{"compound": "junction between InxGa1−xP (x = 0.6875) and InxGa1−xAs (x = 0.625) on InP(001)", "method": "ML-HSE06+SOC", "remark": "this method failed a lab check", "electron barrier from the first layer into the second [eV]": -0.5}